# Properties predicted by machine learning for possibly hypothetical materials

* ordered Mg0.25Hg0.75Te (No. 215): ML-r2SCAN meta-GGA electron band mass 0.052 m₀
* ZrScCd2Hg6F21 (No. 2): ML-r2SCAN meta-GGA electron band mass 0.68 m₀
* SnTeO4 (Pnc2): ML-HSE06 with spin-orbit coupling where it matters, over all directions electron band mass 0.65 m₀
* CaAcCuGaO5 (I4/mmm): ML-r2SCAN meta-GGA electron band mass 0.87 m₀
* K2Ti2O5 (No. 12): ML-r2SCAN meta-GGA electron band mass 3.6 m₀
* K2S5 (No. 62): ML-r2SCAN meta-GGA electron band mass 1.88 m₀
* Ba2HgSbP (No. 55): ML-r2SCAN+rVV10 electron band mass 0.37 m₀
* Rb3BO3 (No. 14): ML-r2SCAN meta-GGA electron band mass 0.50 m₀
* HgBeSe2 (No. 160): ML-r2SCAN meta-GGA electron band mass 0.113 m₀
* Li3Nb7O19 (No. 147): ML-r2SCAN meta-GGA electron band mass 1.75 m₀
* Ca3Ti2O7 (No. 60): ML-r2SCAN meta-GGA electron band mass 1.15 m₀
* KAg(CN)2 (No. 163): ML-r2SCAN meta-GGA electron band mass 0.73 m₀